Surrogate-model predictions

Formula & Theory & Remark & Work of separation per unit area [J m⁻²] \\
\hline
Ti$_5$Te$_4$ (110) on top of Bi$_2$Se$_3$ (0001) & ML-r2SCAN+rVV10 & this method failed a lab check: work of separation & 0.46 \\
Sb$_2$Te (0001) on top of TiSi (001) & ML-r2SCAN+rVV10 & - & 1 \\
P6/mmm HfB2(10-11) on P213 RhSi(110) & ML-r2SCAN+rVV10 & - & 2.92 \\
P4132 Ta3Al2C(110) on Pca21 HfO2(110) & ML-r2SCAN+rVV10 & this method failed a lab check: work of separation & 2.51 \\
WC (10$\bar{1}$0) on top of ZnSb$_2$O$_6$ (100) & ML-r2SCAN+rVV10 & this method failed a lab check: work of separation & 1.83 \\
K$_3$OI (100) on top of Bi$_2$TeO$_6$ (010) & ML-r2SCAN+rVV10 & - & 1.85 \\
Hf (10$\bar{1}$1) on top of PdHg (110) & ML-r2SCAN+rVV10 & - & 3.2 \\
I4/mmm BaO2(001) on Fm-3m SnTe(110) & ML-r2SCAN+rVV10 & - & 0.37 \\